orthorhombic Tm4V3CrO14 (Cmcm), at 300 K
functional: ML-r²SCAN+U
lattice thermal conductivity without isotope scattering: 3.6 W m⁻¹ K⁻¹

rhombohedral MnVS3 (R-3)
functional: ML-DFT (r2SCAN)
isotopically pure average lattice thermal conductivity at 300 K (r2SCAN, BTE): 4.5 W m⁻¹ K⁻¹

ZnHg2Cd2Te5 (I-4m2)
functional: ML-r²SCAN+rVV10
isotopically pure average lattice thermal conductivity at 300 K (r2SCAN, BTE): 0.74 W m⁻¹ K⁻¹

monoclinic Al7TlGa8As16 (C2), temperature: 300
functional: ML-DFT (r2SCAN)
isotopically pure average lattice thermal conductivity at 300 K (r2SCAN, BTE): 16.5 W m⁻¹ K⁻¹

tetragonal Ca2HfZn2O6 (P4_2/ncm), at 300 K
functional: ML-DFT (r2SCAN)
lattice thermal conductivity without isotope scattering: 2.98 W m⁻¹ K⁻¹

monoclinic Nb2SiO7 (C2/c), temperature: 300
functional: ML-DFT (r2SCAN)
isotopically pure average lattice thermal conductivity at 300 K (r2SCAN, BTE): 8.7 W m⁻¹ K⁻¹

cubic Zr(CO3)2 (Pa-3), temperature: 300
functional: ML-DFT (r2SCAN)
isotopically pure average lattice thermal conductivity at 300 K (r2SCAN, BTE): 1.07 W m⁻¹ K⁻¹

Rb2Ca8Si3As2 (R-3m), temperature: 300
functional: ML-r²SCAN+rVV10
isotopically pure average lattice thermal conductivity at 300 K (r2SCAN, BTE): 1.75 W m⁻¹ K⁻¹

monoclinic MgMn5S6 (C2/m), at 300 K
functional: ML-DFT (r2SCAN)
lattice thermal conductivity without isotope scattering: 3.9 W m⁻¹ K⁻¹

MgZnSe2 (I-42d), at 300 K
functional: ML-r²SCAN+rVV10
lattice thermal conductivity without isotope scattering: 13.4 W m⁻¹ K⁻¹

monoclinic Ca2YSbO6 (P2_1/c)
functional: ML-DFT (r2SCAN)
isotopically pure average lattice thermal conductivity at 300 K (r2SCAN, BTE): 4.0 W m⁻¹ K⁻¹

monoclinic PrPtF7 (P2_1/c), at 300 K
functional: ML-DFT (r2SCAN)
lattice thermal conductivity without isotope scattering: 1.66 W m⁻¹ K⁻¹